Machine-learning estimates, not calculations

When diffusion of interstitial Y in rock-salt magnesia (1+ charge state) is calculated with surrogate r2SCAN meta-GGA, the migration barrier is 1.28 eV.
We ran ML-r2SCAN meta-GGA on diffusion of interstitial Cl in bixbyite yttria (1+ charge state) and found that its migration barrier is 1.58 eV.